These calculated values have been blurred a little, so none is exact

Compound & Symmetry & System & Method & Remark & Result \\
\hline
GaAs & F-43m & La migration by the interstitial mechanism, zinc-blende, charge +3 & approximate r2SCAN & - & diffusion barrier (in all three dimensions) 1.39 eV \\
Hf0.5Zr0.5O2 in hafnia's polar orthorhombic form, with Hf and Zr in alternate (001) planes & - & one Y atom in place of a host Hf atom in the first coordination shell of substitutional Y on the Zr site & approximate HSE06 & the host may rearrange around Y_Hf–Y_Zr(+2); the host may rearrange around Y_Hf–Y_Zr(+1) & +2/+1 thermodynamic level below the CBM 4.79 eV \\
w-AlN & - & single C atom replacing N immediately neighbouring a vacancy on the N sublattice & approximate HSE06 & - & binding energy (positive if they attract) (C_N(-1) + v_N(+1) → C_N–v_N(0)) 1.26 eV \\
zircon-type HfSiO4 & - & Al_Si-La_Hf complex & approximate HSE06 & Al_Si–La_Hf can rearrange into a lower defect & energy lowering upon pairing, Al_Si(0) + La_Hf(+1) → Al_Si–La_Hf(+1) -0.25 eV \\